Estimates for ideal, clean interfaces

* Imm2 Cu2GeTe3(010) on P-6m2 LiPd(10-10): estimated r2SCAN+rVV10 separation work 1.5 J m-2